Values estimated by a neural network for possibly hypothetical materials (not first-principles results)

Within ML-r2SCAN+rVV10, the ZrSi₂(021)/trigonal GeO₂(101̄0) interface, lattice match 2 (remark: this method failed a lab check) is found to have a work of separation of 2.3 J/m².